A fitted model's guesses for real and hypothetical materials (not calculations).

At the ML-r2SCAN level, iodine in aluminum at 800 K shows a grain-boundary segregation free energy ΔG_seg of -1.76 eV.